Learned estimates of DFT results for possibly hypothetical materials (not first-principles results).

Calculations on PtZn deposited on silicon (110), with P segregated at the interface with ML-r2SCAN meta-GGA yield an interface energy per unit area of 0.16 J/m2.
With ML-r2SCAN meta-GGA, we obtain for calcium gallate (110) [#33] an ionization energy of 6.03 eV.
Calculations on HfTaFeCoAs2 [#31] with ML-r2SCAN meta-GGA yield a B_0 of 193 GPa.
Calculations on LiTl2CoF6 [P21/c] (at 300 K) with ML-r2SCAN+U yield an isotope-pure lattice thermal conductivity (LTC) of 0.73 W/(m·K).
With ML-r2SCAN meta-GGA, we obtain for Ag2ZnTiO4 (112) [#82] (from the bulk band edges) an ionization energy of 6.03 eV.
Calculations on ML zirconium disulfide/tantalum disulfide with ML-r2SCAN+rVV10 with HSE06 band edges (remark: this method failed a lab check) yield an electron barrier height of 1.03 eV.
With ML-r2SCAN meta-GGA, we obtain for Hf3Ge2N [Immm] an electron-phonon resistivity at 300 K of 35.6 uOhm cm.
Calculations on amorphous Al47Si30Hf23 oxide with ML-r2SCAN+rVV10 (remark: a learned potential made the glass) yield a formation energy relative to the pure elements of -3.23 eV atom⁻¹.
With ML-r2SCAN meta-GGA, we obtain for SiAlZrBON glass (25.1 at.% Si, 9.6 at.% Al, 3.2 at.% Zr, 2 at.% B, 32.5 at.% O and 27.7 at.% N) (remark: a learned potential made the glass) a low-frequency dielectric constant of 8.1.
Calculations on ordered Rb0.5Na0.5SH [#87] with ML-r2SCANh yield an estimated band-gap energy of 4.56 eV.
With ML-r2SCAN meta-GGA, we obtain for the aluminum–germanium anti-site defect pair in AlMn6Ge6 [#191] (charge: 0) an energy cost of swapping two nearby atoms of 0.39 eV.
Calculations on SrCu7Zn5 [#44] with ML-r2SCAN meta-GGA yield a Drude plasma frequency of 5.57 eV.
With ML-r2SCAN meta-GGA, we obtain for the neutral Hf vacancy in SrHf2Ti26Ag3Sb6 [#87] (under hafnium-rich conditions) a formation energy of 2.46 eV.
With ML-r2SCAN meta-GGA, we obtain for Zr2Ag deposited on 4H-SiC (0001) an interface energy per unit area of 1.02 J/m2.
With ML-r2SCAN meta-GGA, we obtain for RaGa2SnO6 [R-3] an ion-clamped dielectric constant of 3.42.
With ML-DFT (PBEsol), we obtain for Ti6Si3PdC2 [P4mm] a B_0 of 170 GPa.
With ML-HSE06 hybrid DFT, we obtain for VInGeI3Br5 [#1] an estimated band-gap energy of 1.24 eV.
Calculations on C6H14O9 [#15] with ML-HSE06 hybrid DFT yield an estimated band-gap energy of 6.88 eV.
With ML-PBEsol + SOC, we obtain for Rh3Tl2S2 [R-3m] an electron-phonon resistivity at 300 K of 90 uOhm cm.
With ML-r2SCAN+rVV10 with HSE06 band edges, we obtain for potassium (110) deposited on carbon (110) (diamond structure) an electron barrier height of 3.64 eV.
Calculations on Be20Si5Te15As6N4 [P-1] with ML-HSE06 hybrid DFT yield an estimated band-gap energy of 1.66 eV.
With ML-r2SCAN+rVV10, averaged at 300 K, we obtain for MgTiSnO2(AsO4)2 [#2] an avg. m_h* of 4.7 m0.
With ML-HSE06 hybrid DFT, we obtain for Y6Zr3Ag3TeO3 [Amm2] an estimated band-gap energy of 0.00 eV.
With ML-r2SCAN meta-GGA, we obtain for ZrTi2Al3 [#65] an estimated band-gap energy of 0.00 eV.